In place of calculations or measurements, all entries below give a machine-learned model's estimate of what the named method would yield. Some random noise has been added.

In surrogate r2SCAN, the interface segregation energy (referenced to the dopant inside the semiconductor, negative if the best interface site attracts it) associated with a substitutional P atom where amorphous AlO1.29N0.14 meets Si(001) (remark: an idealized interface; a learned potential made the glass) is -0.1 eV.
The surrogate r2SCAN+rVV10 value of the relaxed separation energy per unit area for an overlayer of Cu(111) on MoO2(100) (tugarinovite structure) with 0.13 ML of B at the buried interface (remark: this method has passed no lab check, and failed one on pairs that react) is 1.6 J/m2.
The binding energy that surrogate HSE06 assigns to the nearest-neighbour configuration of P substituting for O and one Br atom in place of a host O atom in ZrSiO4 (remark: all defects neutral) is 3.4 eV.
The value we adopt for the surrogate r2SCAN+rVV10 relaxed separation energy per unit area of an interface holding an amount of F equivalent to 0.80 ML between Au(111) and TiN(110) (rock salt structure) (remark: this method has passed no lab check, and failed one on pairs that react) is 0.19 J/m2.
Going by surrogate HSE06, the neutral-pair binding energy (positive when the pair is more stable than its separate neutral parts) for the nearest-neighbour configuration of Cu at an interstitial site and the Se_Ge substitutional defect in Ge should be about 0.6 eV.
For a system consisting of Sb substituting for Si at the plane of contact between amorphous HfSiO4 and Si(001) (remark: an idealized interface; a learned potential made the glass), the surrogate r2SCAN interfacial segregation energy is -0.3 eV.
In surrogate r2SCAN, the interfacial segregation energy associated with the Bi_Si substitutional defect at the interface between PdGa5 (relaxed from COD 1522867) and Si(001) (remark: an idealized interface) is -1.6 eV.
We report the surrogate HSE06 cluster binding energy (isolated neutral vacancy and dopants minus the neutral cluster) for the SeS3V cluster in Ge as 8.66 eV.
For one Br atom in place of a host N atom and Sr occupying one Al site side by side in wurtzite AlN, surrogate HSE06 gives the association energy (energy released on pairing, with all species neutral) as about 4.53 eV.
For one Al atom in an interstitial position next to interstitial Mo in bulk hexagonal BN, surrogate HSE06 gives the binding energy (energy released when two neutral defects form a neutral pair) as 2.4 eV.
Question: For the complex formed when Ru at an interstitial site joins the Mg2V cluster in Ge, what is the interstitial detachment energy (cost of moving the added interstitial far from the cluster, all species neutral) in surrogate HSE06? Answer: 2.0 eV.
We consider Au occupying one Zn site next to the Cl_i defect in ZnTe, for which the surrogate HSE06 pair stabilization energy (energy saved by combining two neutral defects into a neutral complex) is 1.01 eV.
This section concerns the Ta(110)/YTaO4(010) (M′-fergusonite structure) interface after the addition of Cr at a dose of 2.8e14 cm^-2 (remark: not checked against measurements), whose relaxed interfacial work of separation in surrogate r2SCAN is 0.93 J/m2.
Going by surrogate r2SCAN, the best-site segregation energy (interface minus semiconductor interior) for the amorphous Y0.8Ta0.2O1.7/SiGe3(001) heterointerface hosting an extra O atom between lattice sites (remark: an idealized interface; a learned potential made the glass) should be -0.8 eV.
When the S4V cluster in Ge (remark: all defects neutral) is treated with surrogate HSE06, the total binding energy is 8.89 eV.
For the trapping energy (energy released when the neutral cluster binds one more neutral interstitial) for interstitial Ru added to a vacant site bordered by two Zn in substitutional positions in silicon, the surrogate HSE06 value is about 2.47 eV.
The surrogate r2SCAN data give the segregation energy per dopant atom for substitutional As at the interface of SiGe(110) with an overlayer of HfSi (FeB type) (remark: an idealized interface) as -1.1 eV.
Surrogate HSE06 puts the neutral-interstitial binding energy for germanium containing Co at an interstitial site attached to the vacancy-dopant cluster Si3V at 3.90 eV.
